Machine-learning estimates (not calculations):

ML-DFT (r2SCAN) predicts that AlMg2SbN4 in I-4 has an absolute infrared intensity of the most intense band of 2161 km/mol. ML-r2SCAN+U and HSE06 gives VTlCs2OF5 in I4mm an absolute infrared intensity of the most intense band of 1160 km/mol. ML-DFT (r2SCAN) gives CuGeP in R3m an absolute infrared intensity of the most intense band of 77 km/mol. ML-DFT (r2SCAN) predicts that NiMgCd2O6 in P21/c has an absolute infrared intensity of the most intense band of 951 km/mol. ML-DFT (r2SCAN) gives CaAuSF in I-42m an absolute infrared intensity of the most intense band of 629 km/mol. ML-r2SCAN+U and HSE06 predicts that TlUO3 in R3c has an absolute infrared intensity of the most intense band of 2870 km/mol. ML-r2SCAN+rVV10 and r2SCAN gives V3PAu4O16 in Pnma an absolute infrared intensity of the most intense band of 5806 km/mol. ML-r2SCAN+rVV10 and r2SCAN predicts that antifluorite dipotassium monosulfide has an absolute infrared intensity of the most intense band of 490 km/mol. ML-DFT (r2SCAN) predicts that CoCuGeS4 in Imma has an absolute infrared intensity of the most intense band of 207 km/mol. ML-r2SCAN+U and HSE06 predicts that Os3TlCl9 in P-3 has an absolute infrared intensity of the most intense band of 400 km/mol. ML-DFT (r2SCAN) gives BaGaO4B in Pccn an absolute infrared intensity of the most intense band of 963 km/mol. ML-r2SCAN+rVV10 and r2SCAN gives GeF4 in I4/mmm an absolute infrared intensity of the most intense band of 559 km/mol.